Rough figures, taken from calculations and perturbed at random.

The value we adopt for the approximate r²SCAN migration barrier for 3D percolation of Br migration by the interstitial mechanism in CdTe (F-43m, zinc-blende, charge +1) is about 0.7 eV.
The short answer is that the approximate r²SCAN migration barrier height along [0 1 0] for Ga-vacancy-assisted migration of Ga-site In in β-Ga2O3 (C2/m, triply negative) (remark: The r2SCAN search in the smaller supercell gave a path whose top lies 0.4 eV above this path's highest saddle in that same cell) is about 1.80 eV.
Question: For Fe migration by the interstitial mechanism in WS2 (P63/mmc, bulk 2H, charge 0, unpaired electrons: 2), what is the ΔE_m for migration in the (0 0 1) plane in approximate r²SCAN? Answer: about 0.68 eV.
The approximate r²SCAN migration barrier for 3D percolation for Au diffusing interstitially in zinc-blende BN (F-43m, singly positive) is about 3.49 eV.
Turning to In diffusing interstitially in β-Si3N4 (P63/m, singly positive), the approximate HSE06 migration barrier height along [0 0 1] amounts to about 0.01 eV.
For the migration barrier for 3D percolation for Ga-vacancy-assisted migration of Ga-site Ti in GaSb (doubly negative), the approximate HSE06 value is about 1.7 eV.
In this work, the migration barrier for 3D percolation for Zr diffusing interstitially in anatase TiO2 (I41/amd, net charge +4) at the approximate HSE06 level is about 1.75 eV.
Going by approximate HSE06, the ΔE_m for migration in the (0 0 1) plane for H migration by the interstitial mechanism in LaAlO3 (R-3c, rhombohedral, charge -1) should be about 0.73 eV.
The approximate HSE06 result for the migration barrier height along [1 2 -1] of Mn diffusing interstitially in rhombohedral LaAlO3 (R-3c, net charge 0, unpaired electrons: 1) is 2.38 eV.
The approximate HSE06 prediction for the ΔE_m for migration in the (0 0 1) plane of Ta diffusing interstitially in hexagonal La2O3 (P-3m1, net charge +5) is 1.65 eV.
When Ni diffusing interstitially in rutile SnO2 (P42/mnm, doubly positive, unpaired electrons: 2) (remark: By the program's test, r2SCAN's top is a crossing of two electronic states, and not a smooth saddle) is treated with approximate r²SCAN, the migration barrier height along [0 0 1] is 0.83 eV.
Note that the approximate r²SCAN migration barrier for 3D percolation for Hf diffusing interstitially in rhombohedral LaAlO3 (R-3c, net charge +4) (remark: In r2SCAN a form with the displaced host atom further from the guest, or the host further rearranged, lies up to 0.5 eV below the lowest compact form) is 3.4 eV.
Approximate HSE06 | Zr migration by the interstitial mechanism in SnO (P4/nmm, tetragonal, charge +2) (remark: In r2SCAN a form with the displaced host atom further from the guest, or the host further rearranged, lies up to 0.6 eV below the lowest compact form; The lowest form's or the saddle's largest moves, in the smaller cell and then in HSE06, add up to over 0.8 Å, so HSE06's value is less sure) | ΔE_m for migration in the (0 0 1) plane | 2.09 eV
In the case of B diffusing interstitially in bcc Ta (Im-3m), the migration barrier for 3D percolation from approximate r²SCAN is 1.25 eV.
System: S diffusing interstitially in θ-Al2O3 (C2/m, net charge 0); functional: approximate r²SCAN; migration barrier height along [0 1 0]: about 0.1 eV.
According to approximate HSE06, the migration barrier for 3D percolation for O migration by the interstitial mechanism in GaP (F-43m, zinc-blende, charge 0) equals about 2.55 eV.
The approximate HSE06 result for the migration barrier for 3D percolation of Pd diffusing interstitially in rhombohedral LaAlO3 (R-3c, doubly positive) is 3.02 eV.
